Approximate values from a learned model for real and hypothetical materials (not first-principles results).

With ML-r²SCAN, we obtain for monoclinic Sr3CaUPbO9 [Pc] (300 K) an isotopically pure lattice thermal conductivity of 1.99 W/(m K).

Calculations on GaAgHg2TeSe2S [I-4m2] (at 300 K) with ML-r²SCAN yield an isotopically pure lattice thermal conductivity of 0.39 W/(m K).

With ML-r2SCAN+rVV10, we obtain for orthorhombic LiBe2AlS4 [Pmn21] (300 K) an isotopically pure lattice thermal conductivity of 27.2 W/(m K).

Calculations on Cu2GeO3 [Cmc21] with ML-r²SCAN yield a mean lattice thermal conductivity with one isotope of each element at 300 K by the Boltzmann equation in r2SCAN of 2.20 W/(m K).

With ML-r²SCAN, we obtain for monoclinic CdTeO4 [C2/c] (temperature: 300) a mean lattice thermal conductivity with one isotope of each element at 300 K by the Boltzmann equation in r2SCAN of 4.4 W/(m K).

With ML-r²SCAN, we obtain for tetragonal ordered Ga0.25Al0.75Sb [I-42m] (temperature: 300) a mean lattice thermal conductivity with one isotope of each element at 300 K by the Boltzmann equation in r2SCAN of 43 W/(m K).

With ML-r²SCAN, we obtain for IrAlO3 [R-3c] (temperature: 300) a mean lattice thermal conductivity with one isotope of each element at 300 K by the Boltzmann equation in r2SCAN of 53 W/(m K).

Calculations on CsMg3GeSb [P4/nmm] (temperature: 300) with ML-r²SCAN yield a mean lattice thermal conductivity with one isotope of each element at 300 K by the Boltzmann equation in r2SCAN of 2.88 W/(m K).

Calculations on Ba2AgYO4 [P4/mmm] with ML-r²SCAN yield a mean lattice thermal conductivity with one isotope of each element at 300 K by the Boltzmann equation in r2SCAN of 2.94 W/(m K).

Calculations on CuRhPtS4 [Imma] (at 300 K) with ML-r²SCAN yield an isotopically pure lattice thermal conductivity of 18.2 W/(m K).

With ML-r²SCAN, we obtain for orthorhombic KLa2CoCuO6 [Cmce] (300 K) an isotopically pure lattice thermal conductivity of 2.86 W/(m K).

Calculations on monoclinic LiVP2O7 [P21] (300 K) with ML-r2SCAN+U yield an isotopically pure lattice thermal conductivity of 5.1 W/(m K).

Calculations on orthorhombic Mn2O3 [Pnma] with ML-r²SCAN yield a mean lattice thermal conductivity with one isotope of each element at 300 K by the Boltzmann equation in r2SCAN of 6.4 W/(m K).

Calculations on trigonal LiYTe2 [P3m1] (temperature: 300) with ML-r²SCAN yield a mean lattice thermal conductivity with one isotope of each element at 300 K by the Boltzmann equation in r2SCAN of 5.1 W/(m K).

Calculations on monoclinic SrIn2P2 [P21/m] with ML-r²SCAN yield a mean lattice thermal conductivity with one isotope of each element at 300 K by the Boltzmann equation in r2SCAN of 3.5 W/(m K).

With ML-r2SCAN+rVV10, we obtain for tetragonal Y3InTe6 [I41/amd] (300 K) an isotopically pure lattice thermal conductivity of 1.84 W/(m K).